Output of a DFT surrogate for materials that may not exist:

Formula	Space group	Functional	Remark	Result
Sc5MgZn4	P4/mmm, no. 123	ML-r2SCAN	-	reflectivity at the dip wavelength 44.7 %
cubic Rb2O(111) with a tetragonal HfO2(001) overlayer	-	ML-r2SCAN+rVV10	-	interface dipole Δ 1.45 eV
Ir9Hf2Au	P4/mmm, no. 123	ML-r2SCAN	-	product of bulk resistivity and mean free path (ρ_0λ) along the optimal axis 7.4 ×10⁻¹⁶ Ω m²
In2Al2SeS3	C2, no. 5	ML-r2SCAN	-	atomization energy per atom with SOC 3.78 eV/atom
Sc2TeGa6	Cmmm	ML-r2SCAN	-	reflectance at a wavelength of 550 nm 62.7 %
C16H14P4	P-1, no. 2	ML-r2SCAN+SOC	-	bandgap (r2SCAN, SOC included) 3.17 eV
Si2Pd8As	Immm	ML-r2SCAN	-	reflectance at a wavelength of 633 nm 57.1 %
antiperovskite Ti3AlN(110)/trigonal SrMg2Sb2(10-11) Schottky contact	-	ML-r2SCAN+rVV10 with HSE06 band edges	this method failed a lab check	p-type barrier height 1.00 eV
Y2TeO6	P4_2/mnm, no. 136	ML-r2SCAN+U	-	energy offset between the first and second valence bands 0.121 eV
Na10Ag5Se8S4	C2/m, no. 12	ML-r2SCAN	-	⟨ε_2^inter⟩ (800–2500 nm) 3.6
RbLiIr2F10	Amm2, no. 38	ML-r2SCAN	-	ΔE to next CB (same spin) 0.04 eV
Ho2Mn3Sb4S12	P-1, no. 2	ML-r2SCAN	-	transverse sound velocity 2.35 km s⁻¹
PdBr2	P2_1/c, no. 14	ML-r2SCAN+rVV10 and r2SCAN	-	IR intensity summed over all modes 66 km/mol
AlO	P41212	ML-r2SCAN shifted to the HSE06 gap	-	absorption threshold for vertical transitions at α = 1 μm⁻¹ 4.38 eV
CsAg2Sc3Te6	C2/m	ML-r2SCAN+SOC	-	spin-splitting coefficient α for conduction electrons 0.0000 eV Å
RbTl2MgF5	Immm, no. 71	ML-r2SCAN shifted to the HSE06 gap	-	predicted onset energy in excess of the band gap E_g 0.117 eV
Sr9Sc2InN9	Pna2_1, no. 33	ML-r2SCAN+rVV10	-	C13 47 GPa
InAs/In0.1875Al0.8125As0.1875Sb0.8125 on In0.625Ga0.375As(001)	-	ML-HSE06+SOC	-	predicted E_g(InAs) 0.326 eV
Mg2Ag2Zn	C2/m, no. 12	ML-r2SCAN	-	θ_D (from mean phonon frequency) 274 K
Al3Mo2Co2	C2/m, no. 12	ML-r2SCAN	-	spin polarization P of the electric current 7 %
La2BiF11	Ibam, no. 72	ML-r2SCAN	-	formation energy per atom including spin-orbit coupling -3.27 eV/atom
Pt3Ga2Sn2	Cm, no. 8	ML-r2SCAN	-	Fermi-level density of states 0.305 per eV per atom
rhombohedral ZnGeO3(0001) with a hexagonal MoSe2(0001) overlayer	-	ML-r2SCAN+rVV10	-	minimum interfacial distance 2.83 Å
Sc2CrGaC	P4/mmm, no. 123	ML-r2SCAN	-	volume-normalized absorption cross section of a small nanosphere in water (400–700 nm) 13.7 μm²/μm³